Estimates, from a fitted model

compound | ML-estimated band gap [electron volts]
K6OsO12 is 1.6
K0.7Ag0.3ClO4 is 3.4
Tb3AlGe3Se11 is 1.7
Ge0.99Sn0.01Te is 0.65
VN0.16O1.84 is 0.68
ZrTl2FeSe4 is 0.9
Y1.44In0.56O3 is 4.5
Rb5O3 [I4/m] is 1.9
Ba0.95Ca0.05O is 4.2
BaHf0.38Ti0.62O3 is 3.2
CuBiSe0.2Te0.8Cl2 is 1.1
K3Y0.99Ce0.01P2S8 is 3.1
Rb0.04Cs1.96Si2Mg3S8 is 4.4
FeN2C2O0.16S1.84 is 3.2
K3NaSn2.6Ge0.4Se8 is 2.1
Co2CuS3 is 0.26